Estimated by a model fitted to DFT

* cubic ZnAl2O4(100) on top of tetragonal ThOS(001): ML-predicted r2SCAN+rVV10 work of separation W_sep 2.15 J/m^2
* cubic NiAl(110) on top of trigonal Ta2C(01-11): ML-predicted r2SCAN+rVV10 work of separation W_sep 3.33 J/m^2
* cubic Sc3InN(100) on top of orthorhombic Rh2S3(100): ML-predicted r2SCAN+rVV10 (remark: this method failed a lab check: work of separation) work of separation W_sep 3.22 J/m^2
* orthorhombic RuGa2(001) on top of cubic InP(111)B: ML-predicted r2SCAN+rVV10 work of separation W_sep 1.93 J/m^2
* NaCl-type NdN(100) on top of hexagonal GaN(10-10): ML-predicted r2SCAN+rVV10 work of separation W_sep 1.47 J/m^2
* cubic Pd3Sn(100) on top of t-ZrO2(001): ML-predicted r2SCAN+rVV10 (remark: this method failed a lab check: work of separation) work of separation W_sep 1.26 J/m^2
* hexagonal FeSn(20-21) on top of orthorhombic CdP2(100): ML-predicted r2SCAN+rVV10 (remark: this method failed a lab check: work of separation) work of separation W_sep 1.14 J/m^2
* Pnma MoGe2(001) on Fm-3m Xe(100): ML-predicted r2SCAN+rVV10 (remark: this method failed a lab check: work of separation) work of separation W_sep 0.23 J/m^2
* cubic ScSb(100) on top of trigonal HfTe2(0001): ML-predicted r2SCAN+rVV10 work of separation W_sep 0.33 J/m^2
* orthorhombic PtGe2(010) on top of rhombohedral PtTe(0001): ML-predicted r2SCAN+rVV10 work of separation W_sep 0.8 J/m^2
* cubic LaNi2(111) on top of trigonal TiS2(0001): ML-predicted r2SCAN+rVV10 (remark: this method failed a lab check: work of separation) work of separation W_sep 1.69 J/m^2
* hexagonal NbSe2(0001) on top of rhombohedral Ti5Al2C3(0001): ML-predicted r2SCAN+rVV10 work of separation W_sep 3.2 J/m^2
* tetragonal Ti5Si4(100) on top of CaFe2O4-type SrY2O4(100): ML-predicted r2SCAN+rVV10 (remark: this method failed a lab check: work of separation) work of separation W_sep 2.04 J/m^2
* hexagonal VB2(10-11) on top of orthorhombic BiTi8O7(010): ML-predicted r2SCAN+rVV10 work of separation W_sep 2.51 J/m^2
* tetragonal NbAs(001) on top of orthorhombic Bi2O2S(021): ML-predicted r2SCAN+rVV10 (remark: this method failed a lab check: work of separation) work of separation W_sep 2.08 J/m^2
* I4/mmm SrGa4(112) on Fm-3m YH2(110): ML-predicted r2SCAN+rVV10 work of separation W_sep 1.34 J/m^2